ML estimates

[ML-r²SCAN+rVV10] RbHoSe2(10-14) with a copper gallium sulfide (103) overlayer: closest atomic contact across the interface = 2.34 Å
[ML-r²SCAN+U] monoclinic LaRu3V2O14 [No. 5]: crystal density = 4.91 g/cm3
[ML-r²SCAN+rVV10] tetragonal FrCs3H4 [No. 139]: density of states effective mass of holes = 0.95 mₑ
[ML-r²SCAN] tetragonal Ti4SnSb [No. 107]: atomisation energy per atom = 4.53 eV per atom
[ML-r²SCAN shifted to the HSE06 gap] RbLiZn2O3 [P42/mnm]: refractive index in the long-wavelength limit = 1.81
[ML-r²SCAN] triclinic Ge4S3OF8 [No. 2]: effective electron mass in the c direction = 0.84 mₑ
[ML-r²SCAN+rVV10] hexagonal molybdenum ditelluride (0001) with a strontium(10-10) overlayer: closest atomic contact across the interface = 3.25 Å
[ML-r²SCAN] tetragonal EuCo2As2 [No. 139]: absorption cross section per unit volume of a small sphere in water from 400 to 700 nm = 21.3 μm²/μm³
[ML-HSE06] Rb2RaThP32 [R-3m]: estimated electronic band gap E_g with SOC included = 1.84 eV
[ML-r²SCAN] hexagonal Ti8ZnFeSb2C4 [No. 187]: elastic constant C11 = 273 GPa
[ML-r²SCAN] monoclinic ScCaZr2P4 [No. 10]: absorption cross section per unit volume of a small sphere in water from 400 to 700 nm = 13.0 μm²/μm³
[ML-r²SCAN+rVV10] BeZnSi2P4 [I-4], at 300 K: lattice part of the thermal conductivity along c = 39 W/m-K
[ML-r²SCAN] Mg4Cr3Au [R-3m], (10-11) surface: scalar surface stress ½ Tr f (positive if tensile) = 0.64 N/m
[ML-r²SCAN] orthorhombic SrPtO2 [No. 74]: r2SCAN gap without SOC = 0.94 eV
[ML-r²SCAN] trigonal BaCaPt2Si2 [No. 164]: B = 77 GPa
[ML-r²SCAN + SOC] Rb3TlCe2O6 [C2/m]: r2SCAN band gap with spin-orbit coupling = 1.58 eV
[ML-r²SCAN] monoclinic CsTl2CoSe3 [No. 11]: r2SCAN gap without SOC = 0.72 eV
[ML-r²SCAN] La2Pt3AgSi4 [P-4m2]: lowest bulk plasmon energy = 15.4 eV
[ML-r²SCAN+rVV10 with HSE06 band edges] titanium diselenide (0001) contact to SrMg2As2(0001) (remark: this method failed a lab check): hole barrier height = 0.10 eV
[ML-r²SCAN] tetragonal Li2Ir5H3 [No. 139]: density of states at the Fermi level = 0.483 per eV per atom
[ML-r²SCAN with HSE06 band edges] RbNa2BO3 [Pmmn], N on O's site (remark: further charges may be stable): (1-/0) thermodynamic transition level below the conduction band edge = 1.48 eV
[ML-r²SCAN] tetragonal Na3CoO2 [No. 136]: minimum lattice thermal conductivity κ_min = 0.805 W/m-K
[ML-r²SCAN + SOC] monoclinic Pb2Y(PO4)(P2O7) [No. 14]: α (VB spin splitting) = 0.0000 eV Å
[ML-r²SCAN+rVV10] ZnIn2Te3S [P1], at 300 K: isochoric heat capacity per unit volume = 1.27 MJ/(m³ K)